Crystal; Space group; Functional; Result
ScLaGeO5; No. 15; ML-r2SCAN meta-GGA; CBM effective mass 0.6 m_0
Bi10In10Pd; No. 55; ML-HSE06 hybrid DFT; predicted bandgap 0.0 eV